Surrogate-model predictions

ML-estimated r2SCAN+rVV10 run on CuSe₂(010)/Ru₅Si₃(010) finished: work of separation = 2.23 J/m²
ML-estimated r2SCAN+rVV10 run on MnTe(101̄0)/Mg₃Sb₂(101̄1) finished: work of separation = 0.44 J/m²